Note: every value here is a machine-learned estimate of the named method's result; none was calculated or measured. Some random noise has been added.

According to surrogate HSE06, the pairing energy (isolated neutral defects minus neutral pair, positive if bound) for a single O interstitial next to the Al_i defect in GaAs (F-43m) equals 1.77 eV.
For a system consisting of a single B interstitial at the Ge(001) face beneath a layer of amorphous Al2Si2O7 (remark: an idealized interface; a learned potential made the glass), the surrogate r2SCAN interface segregation energy is -5.12 eV.
Note on substitutional Na on the In site next to the C-on-P substitution in zinc-blende InP: binding energy (energy released when two neutral defects form a neutral pair) with surrogate HSE06 is 0.2 eV.
Estimated best-site segregation energy for an interface between ZrW2 and Si(001) containing the Ag interstitial (remark: an idealized interface) (surrogate r2SCAN): -2.0 eV.
The interface segregation energy (lowest-energy interface site minus semiconductor bulk site) that surrogate r2SCAN assigns to a single Pt interstitial at the boundary between Si(001) and a film of amorphous Ga2O3 (remark: an idealized interface; a learned potential made the glass) is about -1.06 eV.
Entry for an extra Fe atom between lattice sites in the interfacial region of Ca (fcc)/SiGe(110) (remark: an idealized interface): surrogate r2SCAN segregation energy (energy change on moving the dopant from inside the semiconductor to its most stable interface site) = about -1.4 eV.
Our surrogate HSE06 estimate of the pair dissociation energy (energy needed to split the neutral pair into isolated neutral defects) for the Au-on-Ga substitution in the first coordination shell of Li on the Ga sublattice in Ga2O3 is 1.73 eV.
The surrogate HSE06 binding energy (neutral pair relative to its separate neutral parts, positive if bound) for a pair of adjacent defects in SiGe comprising Zn at an interstitial site and Bi substituting for Si is about 0.4 eV.
For the defect binding energy (pair and separate parts all uncharged, positive means bound) of monolayer MoSe2 with a single Zr adatom sitting right next to Te occupying one Se site, surrogate HSE06 yields about 0.95 eV.
In this work, the defect binding energy (pair and separate parts all uncharged, positive means bound) for interstitial Zr with one Bi atom in place of a host Si atom as its nearest neighbour in Si (Fd-3m) at the surrogate HSE06 level is 0.59 eV.
Checked the surrogate HSE06 pairing energy (isolated neutral defects minus neutral pair, positive if bound) for a defect pair in SiGe (F-43m) with the Cr_Si substitutional defect next to Pt occupying one Si site and got 0.36 eV.
The surrogate r2SCAN+rVV10 number for the relaxed interfacial work of separation of the Au(111)/Mo-ended A15-type Mo3Si(001) stack with S at an areal density of 7.0 nm^-2 between the layers (remark: this method has passed no lab check, and failed one on pairs that react) is about 0.46 J/m².
Surrogate r2SCAN | a layer of Cu(111) on a substrate of BaO-ended BaZrO3(001) (cubic perovskite structure) with 11.4 H atoms per square nanometre sandwiched between them (remark: not checked against measurements) | relaxed separation work | about 0.8 J/m²
Surrogate HSE06 pair binding energy (neutral charge states, negative if unbound) for Fe on the Si sublattice with the Cu interstitial as its nearest neighbour in Si (Fd-3m): 1.55 eV.
Going by surrogate r2SCAN, the best-site segregation energy (interface minus semiconductor interior) for the C_Si substitutional defect at the interface that Si(110) forms with AuSn (relaxed from COD 1510301) (remark: an idealized interface) should be about -0.4 eV.
